ML estimates for materials that may not exist (not calculations)

compound & symmetry & theory & estimated band gap [eV] \\
\hline
K2Ti5RuO13 & No. 11 & ML-HSE06 & 2.3 \\
KMg(NH2)2F & Cmcm & ML-HSE06 & 4.4 \\
ZrZnSbN & No. 166 & ML-HSE06 & 0.0 \\
TlCdSO & No. 164 & ML-HSE06 & 0.6 \\
NaBaP2O7 & No. 7 & ML-HSE06 & 3.1 \\
Cr17ScO24 & Imm2 & ML-HSE06 & 1.3 \\
RbPO2 & No. 9 & ML-DD-r²SCANH with spin-orbit coupling & 7.1 \\
Rb2LiCl3 & No. 62 & ML-PBE0 & 7.0 \\
C32H32ClP4O4Ge2 & I-4 & ML-HSE06 & 2.8 \\
MgIn3SnN5 & No. 4 & ML-HSE06 & 1.3 \\
Ca8TlV4In3Sn4 & No. 99 & ML-HSE06 & 0.0 \\
MgSn2Te3 & No. 164 & ML-HSE06 & 0.2 \\
Cs3K4Mg8Sn8(NO)F48·H2O & No. 1 & ML-HSE06 & 3.6 \\
MgTi3N4 & No. 166 & ML-HSE06 & 0.0 \\
Ga8AsP7 & No. 6 & ML-HSE06 with spin-orbit coupling & 2.0 \\
FeTcMoWC3 & P-6m2 & ML-HSE06 & 0.0 \\